Mg2ZrZn2Ag (P4mm) by ML-DFT-r2SCAN → mean imaginary part of the interband dielectric function from 800 to 2500 nm 38.9
SrAuLa2Al (Imm2) by ML-DFT-r2SCAN → mean imaginary part of the interband dielectric function from 800 to 2500 nm 37.1
LaPdZnSi2 (I-4m2) by ML-DFT-r2SCAN → mean imaginary part of the interband dielectric function from 800 to 2500 nm 22.6
MgNaAs2 (P4/nmm) by ML-DFT-r2SCAN → mean imaginary part of the interband dielectric function from 800 to 2500 nm 7.3
SrPd2As (Pnma) by ML-DFT-r2SCAN → mean imaginary part of the interband dielectric function from 800 to 2500 nm 16.8
Mn5Fe4 (C2/m) by ML-DFT-r2SCAN → mean imaginary part of the interband dielectric function from 800 to 2500 nm 45.7
Ti2LaC (I4122) by ML-DFT-r2SCAN → mean imaginary part of the interband dielectric function from 800 to 2500 nm 36.3
Y8InAl2 (Immm) by ML-DFT-r2SCAN → mean imaginary part of the interband dielectric function from 800 to 2500 nm 35.3
TaWSi (Pnma) by ML-DFT-r2SCAN → mean imaginary part of the interband dielectric function from 800 to 2500 nm 39.9
CuNiZn11 (C2/m) by ML-DFT-r2SCAN → mean imaginary part of the interband dielectric function from 800 to 2500 nm 42.6
Y3Au4 (Cmmm) by ML-r2SCAN+rVV10 → mean imaginary part of the interband dielectric function from 800 to 2500 nm 33.4
Y6PtP2Se3 (C2/m) by ML-DFT-r2SCAN → mean imaginary part of the interband dielectric function from 800 to 2500 nm 20.0
FeAlGe2 (P-3m1) by ML-DFT-r2SCAN → mean imaginary part of the interband dielectric function from 800 to 2500 nm 25.3
ThAu2InAl (Pnma) by ML-DFT-r2SCAN → mean imaginary part of the interband dielectric function from 800 to 2500 nm 36.6
Y2Cu7Al (P-4m2) by ML-DFT-r2SCAN → mean imaginary part of the interband dielectric function from 800 to 2500 nm 45.2
Nb3Pb2Se2 (R-3m) by ML-DFT-r2SCAN → mean imaginary part of the interband dielectric function from 800 to 2500 nm 25.0